Estimates for ideal, clean interfaces

orthorhombic InPO₄(011)/tetragonal SmSF(001) by ML-estimated r2SCAN+rVV10 -> W_sep 0.82 J m⁻²
HfO₂(001) (Pbca)/cubic KCl(100) by ML-estimated r2SCAN+rVV10 -> W_sep 0.6 J m⁻²